ML-r²SCAN predicts that trigonal Ru2Al [P-3m1] has a reflectance (633 nm) of 60.3 %. ML-r²SCAN predicts that triclinic La3BiMo4ClO16F3 [P-1] has an estimated gap slope with log volume of 0.93 eV.